Q: What does an ML model of the study of adsorption in HSE06+D4 (starting from r2SCAN's structures) give for a trigonal CdAl4B7(10-13) slab (space group P-3m1)?
A: The HSE06+D4 adsorption energy of oxygen is -1.91 eV.

Task: estimate the ML-DFT-r2SCAN result for the (31-2) surface of Co8Si3 (space group C2/m).
Answer: γ_surf 2.03 J/m²

Q: What does ML-r2SCAN+rVV10 with HSE06 band edges give for an As atom occupying a Te lattice site (As_Te) in orthorhombic Cs2Te3 (space group Cmc21) (remark: further charges may be stable)?
A: The acceptor ionization energy (0/−) is 1.12 eV.

Q: What does ML-DFT-r2SCAN give for Co/Ti site exchange in orthorhombic TiCoB (space group Pnma) (charge: 0)?
A: The formation energy of a close antisite pair is 2.81 eV.

Q: What does ML-r2SCANh give for ZrP12O20 (space group I23) (remark: without LO-TO splitting)?
A: The highest Γ-point phonon frequency is 1129 cm^-1.

Task: estimate the ML-DFT-r2SCAN result for AgAlTe2 (space group P-4m2) (temperature: 300).
Answer: r2SCAN-BTE orientationally averaged lattice thermal conductivity at 300 K in the isotopically pure limit 2.32 W m⁻¹ K⁻¹

Task: estimate the ML-r2SCAN with HSE06 band edges result for Ta3Au on a Si(110) substrate, with As segregated at the interface (remark: this method failed a lab check).
Answer: n-type barrier height 0.32 eV

Q: What does ML-r2SCANh give for monoclinic Zr10TaTi5Te32 (space group P2/m)?
A: The estimated Eg is 0.00 eV.

Task: estimate the ML-DD-r2SCANH with spin-orbit coupling result for rhombohedral Ba4Pt2HfTiO12 (space group R3m).
Answer: estimated Eg 3.98 eV

Q: What does ML-DFT-r2SCAN give for a dilute Ag solute in Sn (space group Fd-3m)?
A: The solution enthalpy referenced to the pure solute element is 0.95 eV.

Task: estimate the ML-HSE06 + SOC result for the Ga0.5In0.5As/AlAs interface, pseudomorphic on GaP(001) (remark: this method failed a lab check).
Answer: conduction-band edge of AlAs above that of In0.5Ga0.5As 0.07 eV

Task: estimate the ML-DFT-r2SCAN result for MgAl2SbAsSe4 (space group R3m).
Answer: bulk modulus B 26.5 GPa

Q: What does ML-DFT-r2SCAN give for V3Si on a GaN(10-10) substrate?
A: The interfacial energy σ is 1.52 J/m².

Q: What does ML-DFT-r2SCAN give for Zr2Cu on a GaP(100) substrate?
A: The interfacial energy σ is -1.24 J/m².

Q: What does ML-r2SCAN+rVV10 with HSE06 band edges give for the Al3Sc(111)/MgCO3(10−14) interface?
A: The n-type barrier height is 2.23 eV.

Q: What does ML-DFT-r2SCAN give for amorphous SiO2/HfO2 with an oxide layer of W (remark: a learned potential made the glass; this method failed a lab check; the HfO2 is largely crystalline)?
A: The threshold-voltage change (ΔVTH) is -0.222 V.

Q: What does ML-r2SCAN+rVV10 with HSE06 band edges give for P63/mmc NiSb(0001) on P63/mmc MoTe2(0001) (remark: this method failed a lab check)?
A: The n-type barrier height is 0.40 eV.

Task: estimate the ML-r2SCAN+rVV10 with HSE06 band edges result for the Re(0001)/SnO2(110) interface.
Answer: n-type barrier height -0.14 eV

Q: What does ML-DFT-r2SCAN give for orthorhombic Zr3Si (space group Pnma)?
A: The bare plasma frequency ωpl is 2.00 eV.

Q: What does ML-DFT-r2SCAN give for a cubic Cu2FeSn(110) slab (space group Fm-3m)?
A: The γ_surf is 1.02 J/m².

Task: estimate the ML-HSE06 + SOC result for the Ga0.0625Al0.9375Sb/Ga0.8125Al0.1875Sb interface, pseudomorphic on InAs(001) (remark: this method failed a lab check).
Answer: valence-band edge of Al0.9375Ga0.0625Sb above that of Al0.1875Ga0.8125Sb -0.33 eV

Q: What does ML-r2SCAN+rVV10 give for Cu(110)/ZrSe2 monolayer?
A: The unrelaxed W_sep is 1.13 J/m².

Task: estimate the ML-HSE06 + SOC result for the GaAs/Ga0.8125Al0.1875As interface, pseudomorphic on In0.125Ga0.875As(001) (remark: this method failed a lab check).
Answer: valence-band edge of GaAs above that of Al0.1875Ga0.8125As 0.11 eV

Task: estimate the ML-r2SCAN+rVV10 result for a-Si0.5Al0.29Te0.21O1.86 (remark: a learned potential made the glass).
Answer: Young's modulus 64 GPa

Q: What does ML-r2SCAN+rVV10 with HSE06 band edges give for a Li atom occupying a Hg lattice site (Li_Hg) in monoclinic Sr4Mg2Hg3S9 (space group Cc) (remark: further charges may be stable)?
A: The acceptor ionization energy (0/−) is 0.61 eV.

Q: What does ML-r2SCAN+U give for a triclinic SrCoRhO6(001) slab (space group P1) (from the bulk band edges)?
A: The VBM depth below vacuum is 3.95 eV.

Q: What does ML-DFT-r2SCAN give for a-SiO2/a-HfO2 (oxide layer: 50% Mo + 50% Y) (remark: a learned potential made the glass; this method failed a lab check; the HfO2 is largely crystalline)?
A: The threshold-voltage change (ΔVTH) is -0.257 V.

Task: estimate the ML model of a learned potential result for amorphous Si61Y27Al12 oxynitride with 15% N.
Answer: density 3.30 g/cc

Q: What does ML-r2SCAN+rVV10 give for orthorhombic Na12Cd2HgP6 (space group I212121)?
A: The hole eff. mass is 1.21 m0.

Q: What does ML-DFT-r2SCAN give for tetragonal La4LuN5 (space group I4) (remark: without LO-TO splitting)?
A: The highest Γ-point phonon frequency is 439 cm^-1.

Q: What does ML-r2SCAN+rVV10 give for the CuAu(101)/MoN(10−10) interface (remark: this method failed a lab check)?
A: The ideal work of separation is 1.97 J/m².

Task: estimate the ML-DFT-r2SCAN result for a tetragonal BaCo2Sb2(101) slab (space group I4/mmm).
Answer: E_vac − EF 4.20 eV